Estimated by a model fitted to DFT

We ran estimated HSE06 on the Na-on-Sr substitution next to Hf at a site normally held by Ti in tetragonal SrTiO3 and found that its binding energy (positive if they attract) (Hf_Ti(0) + Na_Sr(-1) → Hf_Ti–Na_Sr(-1)) is -0.14 eV.
When one Fe atom in place of a host Ga atom and one Mo atom in place of a host Ga atom on neighbouring sites in beta-Ga2O3 (space group C2/m) is calculated with ML-HSE06, the defect-pair binding energy for Fe_Ga(0) + Mo_Ga(+2) → Fe_Ga–Mo_Ga(+2) is 0.09 eV.
When Na at a site normally held by Si as a nearest neighbour of the Te_Si substitutional defect in 3C-SiC (space group F-43m) is calculated with ML-predicted HSE06, the binding energy of the 0 complex is 1.74 eV.
We ran ML-predicted HSE06 on Mn occupying one Ga site immediately neighbouring one Zn atom in place of a host Ga atom in wurtzite GaN and found that its binding energy (positive if they attract) (between neutral defects) is 1.19 eV.
We ran ML-predicted HSE06 on a nearest-neighbor pair of an extra, interstitial nickel atom and an extra, interstitial hydrogen atom in diamond-cubic Ge (space group Fd-3m) and found that its binding energy at E_F = mid-gap is 0.43 eV.
When the nearest-neighbour configuration of the F interstitial and interstitial Cu in sapphire (Al2O3) is calculated with ML-estimated HSE06, the binding energy of the complex formed via Cu_i(+1) + F_i(-1) → Cu_i–F_i(0) is 0.82 eV.
We ran ML-HSE06 on In on Hf's site next to interstitial O in monoclinic HfO2 and found that its binding energy of the pair in charge state +2 is 0.7 eV.
We ran estimated HSE06 on the Be_In-V_O pair in InGaZnO4 (space group P2/m) (an ordered alloy) and found that its binding energy (positive if they attract) (Be_In(0) + v_O(+2) → Be_In–v_O(+2)) is 0.85 eV.
When the S-on-N substitution directly beside the Ti_Si substitutional defect in Si2N2O (space group Cmc21) is calculated with ML-HSE06, the binding energy for S_N(-1) + Ti_Si(-2) → S_N–Ti_Si(-3) is -0.25 eV.
We ran ML-predicted HSE06 on an extra O atom between lattice sites immediately neighbouring interstitial Li in α-quartz SiO2 and found that its neutral-state association energy is 4.97 eV.
When interstitial Fe complexed with interstitial vanadium in diamond cubic Si is calculated with ML-estimated DFT-HSE06, the binding energy of the complex ((Feᵢ-vanadiumᵢ)⁺¹ formed from Feᵢ⁰ + vanadiumᵢ⁺¹, positive = bound) is 0.66 eV.
We ran surrogate DFT-HSE06 on a vacancy of O next to interstitial vanadium (V, which isn't a vacancy) in rutile SnO2 (space group P42/mnm) and found that its binding energy (positive if they attract) (v_O(+1) + vanadium_i(+1) → v_O–vanadium_i(+2)) is 0.91 eV.
We ran surrogate HSE06 on Mo on In's site next to Mo on In's site in bixbyite In2O3 (space group Ia-3) and found that its pair binding energy (Mo_In(+1) + Mo_In(+2) → Mo_In–Mo_In(+3)) is -0.38 eV.
When Al at an Y site paired with Mg at an Y site in bixbyite Y2O3 is calculated with surrogate HSE06, the binding energy of the complex formed via Al_Y(0) + Mg_Y(-1) → Al_Y–Mg_Y(-1) is 0.21 eV.
We ran ML-predicted HSE06 on the Li_Al-Be_i pair in wurtzite AlN (space group P63mc) and found that its binding energy for Li_Al(-2) + Be_i(+2) → Li_Al–Be_i(0) is 3.87 eV.
We ran ML-HSE06 on Al replacing a Mo atom paired with a Ti atom occupying a Mo site in bulk 2H-MoS2 and found that its binding energy (positive if they attract) (Fermi level at the valence band's top) is 0.2 eV.
We ran ML-predicted HSE06 on Be on Sn's site next to interstitial K in alpha-SnO and found that its binding energy (positive if they attract) (Be_Sn(-1) + K_i(+1) → Be_Sn–K_i(0)) is 0.63 eV.
We ran ML-HSE06 on the Zn_In-Zr_In pair in zinc-blende InP (space group F-43m) and found that its binding energy (positive if they attract) (Fermi level at the valence band's top) is 0.29 eV.
When the F_O-Hf_Be pair in wurtzite BeO is calculated with surrogate HSE06, the energy released by the reaction F_O(+1) + Hf_Be(+2) → F_O–Hf_Be(+3) is -1.44 eV.
When B occupying one Al site paired with In occupying one Al site at nearest-neighbour distance in zinc-blende AlAs is calculated with ML-predicted HSE06, the binding energy (positive if they attract) (Fermi level at mid-gap) is 0.11 eV.
When the Ca_Si-P_Si pair in zinc-blende SiGe (an ordered alloy) is calculated with ML-HSE06, the complex binding energy for total charge +1 is 0.31 eV.
We ran ML-predicted HSE06 on an interstitial Mn atom immediately neighbouring the La_B substitutional defect in cubic BN and found that its pair binding energy (La_B(0) + Mn_i(-1) → La_B–Mn_i(-1)) is 0.99 eV.
When Hf in place of one Zn atom next to In replacing a Zn atom in zinc-blende ZnSe (space group F-43m) is calculated with ML-estimated HSE06, the complex binding energy, Hf_Zn(+1) + In_Zn(+1) → Hf_Zn–In_Zn(+2) is -0.25 eV.
When the C_O-Na_La complex in hexagonal La2O3 is calculated with ML-predicted HSE06, the Fermi-level-dependent binding energy at the conduction band's bottom is -0.83 eV.